ML estimates for possibly hypothetical materials (not calculations):

Ba2SiSnO5 [P63] / ML-r²SCAN (remark: without LO-TO splitting) / highest phonon wavenumber at q = 0 (without LO–TO splitting): 947 cm-1
TiTa$_{2}$Nb$_{5}$ [I4/mmm, tetragonal], (001) surface plane / ML-r²SCAN / work function Φ: 3.66 eV
monolayer α-In$_{2}$Se$_{3}$ (octahedral In down) contacted by Au(110) / ML-r²SCAN+rVV10 with HSE06 band edges (remark: this method failed a lab check) / E$_{c}$ − E$_{F}$ at the interface: -0.49 eV
RbLiMgO$_{2}$ [C2/m, monoclinic], (110) surface plane, from the bulk band edges / ML-r²SCAN / E$_{vac}$ − E$_{VBM}$: 3.31 eV
Y$_{2}$Co$_{12}$P$_{7}$ [P$\bar{6}$, hexagonal], (12$\bar{3}$1) surface plane / ML-RPBE / OH adsorption energy using the revised PBE functional of Hammer, Hansen and Nørskov: -1.07 eV
GdHfTaC$_{2}$O$_{10}$ [Immm, orthorhombic] / ML-r²SCAN / high-frequency dielectric constant ε$_{∞}$ (r2SCAN): 3.62
monoclinic ScNbO$_{4}$(110) on perovskite KTaO$_{3}$(110) / ML-r²SCAN+rVV10 (remark: this method failed a lab check) / ideal work of separation: 1.45 J/m^2
monolayer BiOI contacted by TiSe$_{2}$ / ML-r²SCAN+rVV10 / unrelaxed work of separation W$_{sep}$: 0.24 J/m^2
Zr [P63/mmc], dilute In solute / ML-r²SCAN / ΔH$_{sol}$ (elemental solute reference): -0.91 eV
h-yttrium indium oxide, (11$\bar{2}$1) surface plane, from the bulk band edges / ML-r²SCAN / E$_{vac}$ − E$_{VBM}$: 6.20 eV
a-W-B-O (cation ratio W:B = 84:16) / ML-r²SCAN (remark: a learned potential made the glass) / DC dielectric constant: 10.9
NaNi(SO$_{4}$)$_{2}$ [P$\bar{3}$, trigonal] / ML-r²SCAN+U / modulus of rigidity: 29.1 GPa
amorphous Be2In2O5 on 4H-SiC / ML-r²SCAN with hybrid band edges (remark: a learned potential made the glass; this method failed a lab check) / CBO (Be$_{2}$In$_{2}$O$_{5}$ relative to 4H-SiC): -1.43 eV
PdHgSb [F$\bar{4}$3m, cubic] / ML-r²SCAN+rVV10 / compression modulus: 98 GPa
SrTh$_{2}$As$_{3}$ [Immm, orthorhombic] / ML-r²SCAN+rVV10 / plasma frequency ω$_{p}$: 3.37 eV
Pt2Co3CuAg2 [P3m1] / ML-r²SCAN / compression modulus: 169 GPa
β-BaO$_{2}$H$_{2}$(10$\bar{1}$) with a rhombohedral NiBr$_{2}$(0001) overlayer / ML-r²SCAN+rVV10 with HSE06 band edges / VBO (NiBr$_{2}$ − BaO$_{2}$H$_{2}$): -0.85 eV
SrCa3Zr4As8O32 [C2/m] / ML-r²SCAN / modulus of rigidity: 37.1 GPa
Zn$_{2}$YSbO$_{6}$ [P1, triclinic], at T = 300 K / ML-r²SCAN / lattice contribution to thermal conductivity in the isotopically pure limit: 3.3 W/(m·K)
H$_{26}$C$_{22}$S$_{2}$N$_{8}$O$_{5}$ [P$\bar{1}$, triclinic] / ML-r²SCAN+rVV10 / effective mass (holes): 11.8 m_e
Cu$_{3}$FeTi$_{4}$O$_{9}$ [P1, triclinic] / ML-r²SCAN+U / compression modulus: 141 GPa
Ni$_{6}$BiTeN$_{2}$ [C2/m, monoclinic] / ML-r²SCAN+rVV10 / compression modulus: 129 GPa
Sb$_{6}$NpO$_{12}$ [R$\bar{3}$, rhombohedral] / ML-r²SCAN / modulus of rigidity: 17.3 GPa
amorphous SiO2/HfO2 with an oxide layer of 50% Nb and 50% Na / ML-r²SCAN (remark: a learned potential made the glass; this method failed a lab check; the HfO2 is largely crystalline) / shift in threshold voltage: -1.022 V
Sr$_{2}$OBr$_{2}$ [Ibam, orthorhombic], (001) surface plane / ML-r²SCAN+rVV10 / surface energy σ: 0.38 J/m^2
CdMn$_{2}$UO$_{6}$ [P1, triclinic], neutral oxygen vacancy ($\mathrm{V_{O}}$), O-rich / ML-r²SCAN+U / defect formation enthalpy ΔH$_{f}$: 3.89 eV
MgAg on ZnO(10-10) / ML-r²SCAN with HSE06 band edges (remark: this method failed a lab check) / E$_{c}$ − E$_{F}$ at the interface: -0.15 eV
SrSnSe$_{2}$ [Pmn2$_{1}$, orthorhombic] / ML-r²SCAN+rVV10 (remark: without LO-TO splitting) / highest phonon wavenumber at q = 0 (without LO–TO splitting): 173 cm-1
calcium arsenate [R$\bar{3}$c, rhombohedral] / ML-HSE06 / estimated band gap: 5.93 eV
SrNa2As2 [P63/mmc] / ML-r²SCAN / Tr(κ$_{L}$)/3 of the isotopically pure material at 300 K (BTE, r2SCAN functional): 1.90 W/(m·K)
TiSnO4 [I41md], Zn on Sn's site / ML-DD-RSH-CAM (remark: further charges may be stable) / (+1/0) charge transition level above the VBM: 1.06 eV
MnSbO4 [Cmmm], at 300 K / ML-r²SCAN+U / lattice contribution to thermal conductivity in the isotopically pure limit: 32.4 W/(m·K)